Approximate values from a learned model for materials that may not exist.

## GeTiO4 in P1
ML-r²SCAN results
static dielectric constant: 19.6

## tetragonal CaRhIrIn₂ in #129
ML-r²SCAN results
shear modulus: 24.2 GPa